# ML estimates for materials that may not exist

a-Te-Ag-Al (31 at.% Ag and 25 at.% Al, balance Te) by ML-r2SCAN (remark: a learned potential made the glass) -> ε(0) 16